# Predictions of a model fitted to DFT for known or invented materials (not first-principles results)

Calculations on bilayer LuOCl with ML-r2SCAN+rVV10 (remark: this method failed a lab check) yield a W_sep of 0.295 J m⁻².

Calculations on bilayer ZnSeO3(H2O) with ML-r2SCAN+rVV10 (remark: this method failed a lab check) yield a W_sep of 0.267 J m⁻².

With ML-r2SCAN+rVV10, we obtain for bilayer CeS3 (remark: this method failed a lab check) a W_sep of 0.326 J m⁻².

Calculations on bilayer NbOSe2 with ML-r2SCAN+rVV10 (remark: this method failed a lab check) yield a W_sep of 0.333 J m⁻².

With ML-r2SCAN+rVV10, we obtain for bilayer MoLi2S4 (remark: this method failed a lab check) a W_sep of 0.198 J m⁻².

With ML-r2SCAN+rVV10, we obtain for bilayer TaOsSe4 (remark: this method failed a lab check) a W_sep of 0.356 J m⁻².

Calculations on bilayer Sr(SH)2 with ML-r2SCAN+rVV10 (remark: this method failed a lab check) yield a W_sep of 0.314 J m⁻².

Calculations on bilayer CoPSe3 with ML-r2SCAN+rVV10 (remark: this method failed a lab check) yield a W_sep of 0.296 J m⁻².